Machine-learning estimates, not calculations

LaOBr (001) [P4/nmm] on top of AgAlS₂ (101) [I4̄2d] by ML-predicted r²SCAN+rVV10 => work of separation 0.23 J m⁻²
Pb (111) [Fm3̄m] on top of TiAl₃ (101) [I4/mmm] by ML-predicted r²SCAN+rVV10 => work of separation 1.85 J m⁻²
Fm-3m RbBr(110) on Pbam PbZrO3(100) by ML-predicted r²SCAN+rVV10 => work of separation 0.42 J m⁻²
AuSn (101̄1) [P6₃/mmc] on top of Cr (110) [Im3̄m] by ML-predicted r²SCAN+rVV10 => work of separation 2.89 J m⁻²
HfSi₂ (021) [Cmcm] on top of CuCrO₂ (11̄02) [R3̄m] by ML-predicted r²SCAN+rVV10 (remark: this method failed a lab check: work of separation) => work of separation 1.32 J m⁻²
Hf₅Si₃ (101̄0) [P6₃/mcm] on top of SrTl (110) [Pm3̄m] by ML-predicted r²SCAN+rVV10 => work of separation 2.22 J m⁻²
Fm-3m HfN(100) on P4/nmm LaOBr(001) by ML-predicted r²SCAN+rVV10 (remark: this method failed a lab check: work of separation) => work of separation 0.6 J m⁻²
Immm Ti3B4(001) on Fddd BaAu2P4(001) by ML-predicted r²SCAN+rVV10 (remark: this method failed a lab check: work of separation) => work of separation 2.69 J m⁻²
Ti₃Se₄ (112̄0) [P6₃/m] on top of MoB₂ (101̄1) [R3̄m] by ML-predicted r²SCAN+rVV10 => work of separation 2.1 J m⁻²
Ca (111) coating on Sc-ended ScB₂ (112̄1) by ML-predicted r²SCAN+rVV10 (remark: this method has passed no lab check, and failed one on pairs that react) => work of separation 1.36 J m⁻²
I4/mmm Y2BiO2(101) on Cmce Ga(100) by ML-predicted r²SCAN+rVV10 => work of separation 1.06 J m⁻²
P6/mmm LaGa2(0001) on Ama2 Sr2GeSe4(010) by ML-predicted r²SCAN+rVV10 (remark: this method failed a lab check: work of separation) => work of separation 2.2 J m⁻²
ZrAl₃ (001) [I4/mmm] on top of TaNi₂ (001) [I4/mmm] by ML-predicted r²SCAN+rVV10 => work of separation 4.37 J m⁻²
Pm-3m ZrRh3(111) on P213 RhSi(111) by ML-predicted r²SCAN+rVV10 => work of separation 4.12 J m⁻²
SiO₂ (101̄1) [P3₂21] on top of TlI (010) [Cmcm] by ML-predicted r²SCAN+rVV10 => work of separation 0.83 J m⁻²
I41/amd Sn(101) on Pnma IrSi(101) by ML-predicted r²SCAN+rVV10 => work of separation 2.06 J m⁻²